Estimated by a model fitted to DFT

formula  space group  system  theory  remark  result
alpha-quartz SiO₂  -  (P_{O} + Re_{Si}) complex  estimated HSE  shallow levels aren't counted  transition level below conduction band (+1/0) 4.27 eV
wurtzite GaN  -  (As_{Ga} + Fe_{Ga}) complex  surrogate HSE  -  binding energy (positive if they attract) (between neutral defects) 0.44 eV
3C-GaP  -  (In_{Ga} + Mn_{Ga}) complex  surrogate HSE  -  binding energy (positive if they attract) (Fermi level at mid-gap) 0.04 eV
HfZrO4  Pc  C on O's site next to Na on Zr's site, an ordered alloy  ML-HSE  -  binding energy (positive if they attract) (C_O(+4) + Na_Zr(-3) → C_O–Na_Zr(+1)) 3.24 eV